Estimates for ideal, clean interfaces

{"compound": "Fm-3m TaN (100) on Pm-3m Fe4N (100)", "method": "ML-r2SCAN+rVV10", "work of separation [J/m²]": 3.2}
{"compound": "Pmmn RuB2(001) on R-3c Zr3O(0001)", "method": "ML-r2SCAN+rVV10", "work of separation [J/m²]": 4.5}
{"compound": "Pm-3m Ca3PN (110) on I-42d CuGaSe2 (110)", "method": "ML-r2SCAN+rVV10", "work of separation [J/m²]": 1.2}
{"compound": "P6/mmm ZrB2(0001) on P-6m2 GaSe(0001)", "method": "ML-r2SCAN+rVV10", "remark": "this method failed a lab check: work of separation", "work of separation [J/m²]": 1.7}
{"compound": "Pnnm CuSe2 (010) on P-3m1 MgAl2C2 (0001)", "method": "ML-r2SCAN+rVV10", "remark": "this method failed a lab check: work of separation", "work of separation [J/m²]": 0.9}
{"compound": "I4_1/amd Mo2N (001) on I-42m Cu2CdSiTe4 (001)", "method": "ML-r2SCAN+rVV10", "remark": "this method failed a lab check: work of separation", "work of separation [J/m²]": 1.7}
{"compound": "I4/mmm MoSi2 (001) on P6_3/mmc Ti3Al (10-10)", "method": "ML-r2SCAN+rVV10", "work of separation [J/m²]": 4.2}
{"compound": "I4/mmm Ca4Sb2O (001) on P-31m CdAs2O6 (10-10)", "method": "ML-r2SCAN+rVV10", "work of separation [J/m²]": 1.4}
{"compound": "P63/mmc Ta4AlC3(0001) on P63/mmc Tm(10-11)", "method": "ML-r2SCAN+rVV10", "work of separation [J/m²]": 3.4}
{"compound": "Pm-3m TiRu (110) on F-43m BAs (110)", "method": "ML-r2SCAN+rVV10", "remark": "this method failed a lab check: work of separation", "work of separation [J/m²]": 3.2}
{"compound": "Pnma TiB (101) on Fm-3m Th (110)", "method": "ML-r2SCAN+rVV10", "work of separation [J/m²]": 3.2}
{"compound": "P4/mmm CoPt (001) on Fddd SrN6 (001)", "method": "ML-r2SCAN+rVV10", "remark": "this method failed a lab check: work of separation", "work of separation [J/m²]": 1.3}